ML-r²SCAN+rVV10 predicts that amorphous In36Ta29Te35 (at.%) (remark: a learned potential made the glass) has a Young modulus of 45.6 GPa.
ML-r²SCAN with hybrid band edges gives the 1L MoS2/Al0.7Zn0.3O1.35 interface (remark: a learned potential made the glass; this method failed a lab check) a CBO (Al0.7Zn0.3O1.35 relative to MoS2) of 1.80 eV.
ML-r²SCAN+rVV10 gives Li3PO4(101) (Pnma) grown on Rb2O(111) (Fm-3m) (remark: this method failed a lab check) an interfacial work of separation of 0.75 J/m^2.
an ML model of a learned potential predicts that amorphous Ge25Ga12S63 has a mass density (ρ) of 2.95 g/cc.
ML-r²SCAN+rVV10 gives Ba5Se4S (Immm, No. 71) (remark: without LO-TO splitting) a highest Γ-point phonon frequency of 181 cm⁻¹.
ML-r²SCAN+rVV10 gives amorphous Ga7Si58S35 (at.%) (remark: a learned potential made the glass) a mass density (ρ) of 2.67 g/cc.
ML-r²SCAN predicts that the (110) surface plane of HfZr2O6 (Pbcn, No. 60) has an ionisation energy of 6.62 eV.
ML-r²SCAN predicts that CsCuRhF6 (Imma, No. 74) has a CBM effective mass of 8.3 mₑ.
ML-r²SCAN with HSE06 band edges predicts that a missing oxygen atom in BiGaO3 (Pnma, No. 62) (remark: further charges may be stable) has a donor level (+1/0) above Ev of 2.52 eV.
ML-HSE06 + SOC predicts that Al0.8125Ga0.1875As0.4375P0.5625/Al0.875Ga0.125As on In0.625Al0.375As(001) (remark: this method failed a lab check) has a CBO (Al0.875Ga0.125As relative to Al0.8125Ga0.1875As0.4375P0.5625) of 0.22 eV.
ML-r²SCAN with HSE06's shift predicts that amorphous SiO2–ZrO2–HfO2 (40 mol% SiO2, 31 mol% ZrO2, 29 mol% HfO2) (remark: a learned potential made the glass; this method failed a lab check) has a predicted optical band gap (Tauc) of 5.57 eV.
ML-r²SCAN gives CaAs in contact with Si(111), with Ca segregation an energy per unit interface area of 0.09 J/m^2.
ML-r²SCAN with HSE06 band edges gives vanadium at the germanium position in Na4GeO4 (sodium orthogermanate) (P-1, No. 2) (remark: further charges may be stable) a donor level (+1/0) above Ev of 3.48 eV.
ML-r²SCAN predicts that NaZr8GaSn4N4O (Pm, No. 6) has a modulus of elasticity in shear of 45.7 GPa.
ML-r²SCAN+rVV10 with HSE06 band edges gives the ZrSiSe/1L GaS contact (remark: this method failed a lab check) an electron injection barrier of 1.35 eV.
an ML model of a dielectric-dependent hybrid + SOC gives a LaInO3/NaNbO3 heterostructure grown on LaInO3(001) (remark: this method failed a lab check) a CBO (NaNbO3 relative to LaInO3) of -1.82 eV.
ML-r²SCAN+rVV10 predicts that ZrB2(10-11) (P6/mmm) grown on GaN(0001)A (P63mc) (remark: this method failed a lab check) has an interfacial work of separation of 3.59 J/m^2.
ML-r²SCAN+rVV10 with HSE06 band edges gives the Co(0001)/1L SnO contact (remark: this method failed a lab check) an electron injection barrier of 1.58 eV.
ML-r²SCAN+rVV10 predicts that monolayer WSe2 on VS2 has a work of adhesion W_adh for rigid separation of 0.35 J/m^2.
ML-r²SCAN gives a neutral O vacancy in Ta3NbO4(AsO4)4 (P4) (O-rich) a formation energy of 2.16 eV.
ML-r²SCAN predicts that Li in Ti at 750 K has a free energy of grain boundary segregation of -0.16 eV.
ML-r²SCAN gives Co2InSn (Fm-3m, No. 225) a B0 of 132 GPa.
ML-r²SCAN predicts that Nb3C2Se2 (P63mc, No. 186) has a ρ(300 K) of 72 μΩ cm.
ML-HSE predicts that amorphous Ge21Sb21Si6Te52 (remark: a learned potential made the glass) has a predicted gap without tail states of 1.29 eV.
ML-r²SCAN gives NbRh3 in contact with InAs(110) an energy per unit interface area of 0.84 J/m^2.
ML-r²SCAN predicts that SrAu2Zn3 (C2/m, No. 12) has a ρ(300 K) of 28.0 μΩ cm.
ML-r²SCAN+rVV10 predicts that amorphous ZnO–SiO2–In2O3 (78.4 mol% ZnO, 18.6 mol% SiO2, 3.1 mol% In2O3) (remark: a learned potential made the glass) has a Young modulus of 88 GPa.
ML-r²SCAN and r²SCAN+rVV10 gives Ag3PS4 (P-1) a static dielectric constant κ of 10.5.
ML-r²SCAN predicts that Ca3Ga2Sn2 (C2/m) has a predicted bandgap energy of 0.00 eV.
ML-r²SCAN predicts that Mg11TiZn3Cu15Ru6 (Pm, No. 6) has a ΔEf of -0.08 eV/atom.
ML-r²SCAN with hybrid band edges gives the 1L WS2/Mg0.9La0.1O0.64N0.27 interface (remark: a learned potential made the glass; this method failed a lab check) a CBO (Mg0.9La0.1O0.64N0.27 relative to WS2) of 1.87 eV.
ML-r²SCAN+U gives CdNiF5 (C2/c, No. 15) (remark: without LO-TO splitting) a highest Γ-point phonon frequency of 624 cm⁻¹.